Surrogate-model predictions

With estimated hybrid DFT (HSE06), we obtain for Sn on C's site next to Sn on Si's site in 4H-SiC (P63mc) a complex binding energy for Sn_C (q = +1) + Sn_Si (q = 0) -> (Sn_C–Sn_Si) (q = +1) (positive means attraction) of -0.2 eV.

Calculations on a Ca_Ge-Mg_Ge pair in hexagonal GeO2 with surrogate hybrid DFT (HSE06) yield a complex binding energy for Ca_Ge (q = 0) + Mg_Ge (q = 0) -> (Ca_Ge–Mg_Ge) (q = 0) (positive means attraction) of 2.82 eV.

With estimated hybrid DFT (HSE06), we obtain for a Ga_Zr-Cr_i pair in baddeleyite (ZrO2) a complex binding energy for Ga_Zr (q = 0) + Cr_i (q = +3) -> (Ga_Zr–Cr_i) (q = +3) (positive means attraction) of 1 eV.

With ML-estimated hybrid DFT (HSE06), we obtain for a Ba_Al-Nb_Al pair in theta-Al2O3 a complex binding energy for neutral defects (positive means attraction) of 3.51 eV.